Machine-learning estimates, not calculations

ML-estimated r2SCAN+rVV10 gives Pm-3m YPd3(100) grown on P4/nmm ZrSiS(001) an interface separation energy of 1.68 J m-2. ML-estimated r2SCAN+rVV10 predicts that Pm-3m TbMg(100) grown on P63/mmc Er(10-10) has an interface separation energy of 2.26 J m-2. ML-estimated r2SCAN+rVV10 predicts that Fd-3m LaMg2(100) on Fm-3m ThP(100) has an interface separation energy of 1.33 J m-2. ML-estimated r2SCAN+rVV10 predicts that Pnma HfSi(110) grown on Fd-3m LuIr2(100) has an interface separation energy of 3.97 J m-2.